Estimates, from a fitted model

Columns: ML-estimated band gap energy [electron volts]; ML-estimated average atomic volume [Å³]; ML-estimated shear modulus [gigapascals]; ML-estimated energy of formation [eV/atom]
Ba2TmGe2HSe8, 2.22, 27.3, 16.2, -1.24
Sr2.7Ca0.3Bi1.06N0.97O0.05, 0.89, 28.0, 35.7, -1.08
K2Ca4Ta8ZnO26, 3.95, 13.46, 69, -3.07
Rb4NiCrO6 [C2/m], 1.56, 19.46, 12.9, -1.76
cubic Gd2Ir2S7 [Fd-3m], 1.24, 19.10, 52, -1.30
Ir0.67Se1.9Te0.1, 0.71, 20.3, 49.0, -0.39
K3ScGe2O7, 5.11, 15.30, 35.7, -2.46
Sr2Y2ZnS8Pt, 1.97, 22.2, 31.4, -1.77
Ba0.86Sr1.14ZnWO6, 3.59, 12.92, 60, -2.72
LaHf3N5, 1.72, 13.34, 118, -1.86
K0.05Na0.95B15, 0.36, 8.06, 133, -0.14
Mo0.2W0.8S2, 2.08, 17.73, 42.7, -0.91
CsCdCO3F, 4.98, 16.01, 22.5, -1.94
Na2Cd2S3, 2.68, 23.3, 16.5, -0.97
Na0.01Te0.99PbO3, 3.36, 17.00, 19.5, -1.20
SrHf(PS4)2, 2.61, 23.8, 16.1, -1.09
monoclinic LiIn0.8Sc0.2Mo2O8 [C2/c], 3.60, 12.49, 30.0, -2.13
LaCo0.87Nb0.13O3, 0.93, 11.55, 70, -2.72
Sn0.14Ge0.86Se, 1.04, 24.0, 16.7, -0.30
Cs2KCe6AsS13, 2.14, 27.3, 20.2, -2.03
NiSn2F10, 5.05, 13.29, 28.1, -2.51
FeGaInSe4, 1.63, 25.2, 20.4, -0.61
LiKMo3O10, 3.44, 14.34, 18.5, -2.09
EuCu2SnSe3.96S0.04, 1.56, 24.6, 20.0, -0.85